Estimates for ideal, clean interfaces

Calculations on a P63/mmc AuSn(10-11)/P-3m1 BaMg2Bi2(0001) stack with estimated r²SCAN+rVV10 (remark: this method failed a lab check: work of separation) yield a W_sep of 1.15 J m-2.
Calculations on a P63/mmc Ti(10-10)/Fd-3m LuIr2(110) stack with estimated r²SCAN+rVV10 yield a W_sep of 5.58 J m-2.
With estimated r²SCAN+rVV10, we obtain for a P63/mmc V2GaC(0001)/P-3m1 BaMg2As2(0001) stack (remark: this method failed a lab check: work of separation) a W_sep of 2.16 J m-2.
With estimated r²SCAN+rVV10, we obtain for a P63/mmc Be(0001)/P-31c Ti3O(0001) stack a W_sep of 4.2 J m-2.
With estimated r²SCAN+rVV10, we obtain for a Pnma LaBO3(101)/Cmcm Ta3N5(001) stack a W_sep of 1.38 J m-2.
With estimated r²SCAN+rVV10, we obtain for an Ia-3 Dy2O3(110)/R-3c LaAlO3(11-20) stack a W_sep of 2.15 J m-2.
Calculations on an I4/mcm Mo2B(101)/I4/mcm Ta2B(211) stack with estimated r²SCAN+rVV10 yield a W_sep of 5.85 J m-2.
With estimated r²SCAN+rVV10, we obtain for a C2/m Nb6C5(110)/F-43m ZnSe(111)B stack (remark: this method failed a lab check: work of separation) a W_sep of 2.02 J m-2.